## RbLaF4 (Pnma)
ML-r2SCAN meta-GGA results
hole effective mass: 12.1 m_0